At the ML-r2SCAN level, Sc8Al2Pt3Au3 [Pmm2] shows a mean interband ε″ (800–2500 nm) of 39.
According to ML-r²SCAN with HSE06 band edges, Lu on ZnO(0001) (remark: this method failed a lab check) has a p-SBH of 2.7 eV.
According to ML-r2SCAN, ZrNiSn2 [No. 63] has an imaginary part of the interband dielectric function at 1.25 eV of 34.
According to ML-r2SCAN, Ca2Zn3Sb2O2 [No. 139] has a hole Fröhlich coupling constant of 1.0.
At the ML-r2SCAN level, Be2AlSi2N5 [No. 148] shows a spacing of the two lowest CBs of 0.4 eV.
At the ML-r2SCAN level, Ti2CuZn3 [No. 194] shows a L* (CIELAB colour) of 79.
At the ML-HSE06 level, a (001)-oriented surface of CdSnSbAs [No. 9] (from the bulk band edges) shows a conduction band minimum below the vacuum level of 4.5 eV.
At the ML-r2SCAN level, As3Ru7 [No. 12] shows a resistivity × MFP, worst axis of 30 ×10⁻¹⁶ Ω m².
At the ML-r2SCAN level, La2RhSb3 [No. 8] shows a ratio of absorption cross-section to particle volume for a small sphere suspended in water at wavelengths of 400 to 700 nm of 15 μm²/μm³.
At the ML-HSE06 + SOC level, a GaN/In0.1875Al0.8125N heterostructure, strained to In0.1875Al0.8125N (0001) shows an estimated Eg(GaN) of 3.2 eV.
According to ML-DD-r²SCANH with spin-orbit coupling, K2Na(NH2)3 [No. 4] has a lowest direct band-to-band transition energy minus band gap in DD-r2SCANH of 0.02 eV.
At the ML-r2SCAN level, BaScRh2 [No. 123] shows an imaginary part of the interband dielectric function at 0.5 eV of 36.